{"compound": "rhombohedral VWCrRh9", "space_group": "R3m", "system": "(01-18) surface plane", "method": "ML-DFT-r2SCAN", "E_vac − EF [eV]": 4.7}
{"compound": "tetragonal NaHf2Sc10N5", "space_group": "I-4m2", "system": "(001) surface plane", "method": "ML-DFT-r2SCAN", "E_vac − EF [eV]": 2.9}
{"compound": "cubic scandium arsenide", "space_group": "Fm-3m", "system": "(100) surface plane", "method": "ML-DFT-r2SCAN", "E_vac − EF [eV]": 4.4}
{"compound": "orthorhombic Pd4PtCu3", "space_group": "Pmma", "system": "(111) surface plane", "method": "ML-DFT-r2SCAN", "E_vac − EF [eV]": 4.9}